A fitted model's guesses for known or invented materials (not first-principles results):

* CaMn2F6 (space group P-31m): ML-r2SCAN+U (remark: without LO-TO splitting) maximum zone-center phonon frequency (no LO-TO splitting) 432 cm-1
* Ac2TiO5 (space group Pnma): ML-HSE06 (remark: without LO-TO splitting) maximum zone-center phonon frequency (no LO-TO splitting) 847 cm-1
* barium cadmium niobate (Ba3CdNb2O9) (space group P-3m1): ML-r2SCAN (remark: without LO-TO splitting) maximum zone-center phonon frequency (no LO-TO splitting) 818 cm-1
* Ba2TmTaO6 (space group P21/c): ML-r2SCAN (remark: without LO-TO splitting) maximum zone-center phonon frequency (no LO-TO splitting) 827 cm-1
* MnSbSe2I (space group P-1): ML-r2SCAN+rVV10 (remark: without LO-TO splitting) maximum zone-center phonon frequency (no LO-TO splitting) 217 cm-1
* SrCaYTaTi3O12 (space group P-1): ML-r2SCAN (remark: without LO-TO splitting) maximum zone-center phonon frequency (no LO-TO splitting) 860 cm-1
* ZnSc2VO6 (space group P1): ML-r2SCAN+U (remark: without LO-TO splitting) maximum zone-center phonon frequency (no LO-TO splitting) 703 cm-1
* Fe2(TeO3)Cl2 (space group P21/m): ML-r2SCAN+U (remark: without LO-TO splitting) maximum zone-center phonon frequency (no LO-TO splitting) 745 cm-1
* Zn2PBr (space group P21/m): ML-r2SCAN (remark: without LO-TO splitting) maximum zone-center phonon frequency (no LO-TO splitting) 410 cm-1
* LiB2PN4 (space group I-42m): ML-r2SCAN (remark: without LO-TO splitting) maximum zone-center phonon frequency (no LO-TO splitting) 1103 cm-1
* Mg5NiSe6 (space group C2/m): ML-r2SCAN (remark: without LO-TO splitting) maximum zone-center phonon frequency (no LO-TO splitting) 292 cm-1
* Pd8Sn2Se (space group C2/m): ML-r2SCAN+rVV10 (remark: without LO-TO splitting) maximum zone-center phonon frequency (no LO-TO splitting) 214 cm-1